Learned estimates of DFT results (not simulated directly):

Calculations on Co$_{3}$Ru/a-ZrO$_{2}$ with ML-r2SCAN meta-GGA (remark: a learned potential made the glass) yield a work of separation with slabs frozen at the interface geometry of 2.03 J m-2. Calculations on Ir$_{3}$La/a-ZrO$_{2}$, with 2 interfacial O atoms per nm² with ML-r2SCAN meta-GGA (remark: a learned potential made the glass) yield a work of separation with slabs frozen at the interface geometry of 3.21 J m-2. With ML-r2SCAN meta-GGA, we obtain for crystalline Ti$_{3}$ZrN$_{4}$/a-HfO$_{2}$, with 7 interfacial O atoms per nm² (remark: a learned potential made the glass) a work of separation with slabs frozen at the interface geometry of 4.63 J m-2. Calculations on CoTi/a-HfO$_{2}$ with ML-r2SCAN meta-GGA (remark: a learned potential made the glass) yield a work of separation with slabs frozen at the interface geometry of 3.41 J m-2. With ML-r2SCAN meta-GGA, we obtain for Os$_{3}$Ta/a-HfSiO$_{4}$ (remark: a learned potential made the glass) a work of separation with slabs frozen at the interface geometry of 1.62 J m-2. Calculations on Re3Os on amorphous HfO2 with ML-r2SCAN meta-GGA (remark: a learned potential made the glass) yield a work of separation with slabs frozen at the interface geometry of 2.58 J m-2. With ML-r2SCAN meta-GGA, we obtain for W$_{3}$Ga/a-Al$_{2}$O$_{3}$ (remark: a learned potential made the glass) a work of separation with slabs frozen at the interface geometry of 1.19 J m-2. Calculations on Re3Zr on amorphous Al2O3 with ML-r2SCAN meta-GGA (remark: a learned potential made the glass) yield a work of separation with slabs frozen at the interface geometry of 2.88 J m-2. Calculations on crystalline RuW/a-Al$_{2}$O$_{3}$, with 2 interfacial O atoms per nm² with ML-r2SCAN meta-GGA (remark: a learned potential made the glass) yield a work of separation with slabs frozen at the interface geometry of 2.17 J m-2. Calculations on Ti$_{3}$Re/a-SiO$_{2}$ with ML-r2SCAN meta-GGA (remark: a learned potential made the glass) yield a work of separation with slabs frozen at the interface geometry of 3.06 J m-2. Calculations on CrHf/a-HfO$_{2}$ with ML-r2SCAN meta-GGA (remark: a learned potential made the glass) yield a work of separation with slabs frozen at the interface geometry of 3.68 J m-2. Calculations on crystalline Co3PtN4 on amorphous Al2O3 with ML-r2SCAN meta-GGA (remark: a learned potential made the glass) yield a work of separation with slabs frozen at the interface geometry of 1.29 J m-2. Calculations on crystalline WMgC2 on amorphous ZrO2 with ML-r2SCAN meta-GGA (remark: a learned potential made the glass) yield a work of separation with slabs frozen at the interface geometry of 2.20 J m-2. With ML-r2SCAN meta-GGA, we obtain for largely disordered W3La on amorphous ZrO2 (remark: a learned potential made the glass) a work of separation with slabs frozen at the interface geometry of 3.90 J m-2. With ML-r2SCAN meta-GGA, we obtain for OsTi/a-SiO$_{2}$ (remark: a learned potential made the glass) a work of separation with slabs frozen at the interface geometry of 2.44 J m-2. Calculations on crystalline W$_{3}$MoN$_{4}$/a-Al$_{2}$O$_{3}$, with 2 interfacial O atoms per nm² with ML-r2SCAN meta-GGA (remark: a learned potential made the glass) yield a work of separation with slabs frozen at the interface geometry of 2.35 J m-2.